# Learned estimates of DFT results for materials that may not exist

C13H12Cl2O6Zn (P-1) / ML-DFT-HSE06 / predicted energy band gap: 3.85 eV
Zr12Mn3Al8N12 (Amm2) / ML-DFT-HSE06 / predicted energy band gap: 0.00 eV
Y2PdZn16 (R3m) / ML-DFT-HSE06 / predicted energy band gap: 0.00 eV
Ca3La10Mg2Bi2Sb12 (Pmm2) / ML-DFT-HSE06 / predicted energy band gap: 0.00 eV
RbCr5N2Cl10 (P21/c) / ML-DD-r2SCANH with r2SCAN's spin-orbit coupling / predicted energy band gap: 3.34 eV
triclinic NaTlCaY4O8 (P-1) / ML-DFT-HSE06 / predicted energy band gap: 3.68 eV
hexagonal Ba6Li2TiSbAs5 (P-6m2) / ML-DFT-HSE06 / predicted energy band gap: 0.92 eV
monoclinic Mg3TeSe3 (P21/m) / ML-HSE06 with spin-orbit coupling / predicted energy band gap: 0.95 eV
WN2 (P-1) / an ML model of an optimally tuned hybrid with spin-orbit coupling / predicted energy band gap: 1.33 eV
RuAg3 (Pmm2) / ML-DFT-HSE06 / predicted energy band gap: 0.00 eV
monoclinic BaIr2O5 (P21/c) / ML-DFT-HSE06 / predicted energy band gap: 0.19 eV
PuCoMoSe4Cl2 (P-1) / ML-DFT-HSE06 / predicted energy band gap: 0.67 eV
C17H20O (Cc) / ML-DFT-HSE06 / predicted energy band gap: 4.31 eV
orthorhombic ordered BeTe0.8Se0.2 (Imm2) / ML-DFT-HSE06 / predicted energy band gap: 2.62 eV
monoclinic NaAl(SeO4)2 (C2/m) / ML-DFT-HSE06 / predicted energy band gap: 5.28 eV
triclinic HgBeO2 (P1) / ML-DFT-HSE06 / predicted energy band gap: 2.68 eV